# Neural-network predictions

| Compound | Symmetry | Case | Theory | Remark | Result |
|---|---|---|---|---|---|
| amorphous N26H28B31Si15 at 2.051 g/cm³ | - | - | ML-r²SCAN+rVV10 | a learned potential made the glass | Young modulus 115 GPa |
| W3Ir on amorphous HfO2 | - | - | ML-r2SCAN meta-GGA | a learned potential made the glass; this method failed a lab check | EWF 4.0 eV |
| non-crystalline Zn–Al–Ba–O–N (22.2 at.% Zn, 21.3 at.% Al, 4.8 at.% Ba, 37.2 at.% O and 14.5 at.% N) | - | - | ML-r²SCAN with HSE06's shift | a learned potential made the glass; this method failed a lab check | predicted Tauc gap 3.1 eV |
| AuRh4RuNiC | P4/mmm | - | ML-r2SCAN meta-GGA | - | ΔHf 0.1 eV per atom |
| VSi2 | F222 | (110)-oriented surface | ML-r2SCAN meta-GGA | - | E_surf 2.2 J m-2 |
| yttrium(0001)–zinc gallate (001) (spinel structure) interface | - | - | ML-r²SCAN+rVV10 | this method failed a lab check | work of separation W_sep 3.1 J m-2 |
| Bi6ThHf16S6N9 | Cmcm | (130)-oriented surface | an ML model of the study of adsorption in HSE06 (starting from r²SCAN's structures) | - | energy of adsorption of CO from the Heyd–Scuseria–Ernzerhof (HSE06) functional -1.5 eV |
| non-crystalline Zr–Si–Hf–O (20.7 at.% Zr, 10 at.% Si, 2.7 at.% Hf and 66.7 at.% O) | - | - | ML-r²SCAN+rVV10 | a learned potential made the glass | volumetric mass density 4.8 g/cm³ |
| Ga2Sr3N4 | C2/c | Ga_Sr defect | ML-DD-RSH-CAM | further charges may be stable | (+/0) thermodynamic transition level above the valence band edge 2.1 eV |
| PtTe/platinum diselenide monolayer contact | - | - | ML-r²SCAN+rVV10 with HSE06 band edges | this method failed a lab check | barrier height ΦBn 0.8 eV |
| Tl2Rb2GeO4 | P212121 | - | ML-HSE06 hybrid DFT | - | predicted E_gap 3.3 eV |
| Pd3P contact on cadmium telluride (001) | - | - | ML-r2SCAN meta-GGA | - | γ_int 0.6 J m-2 |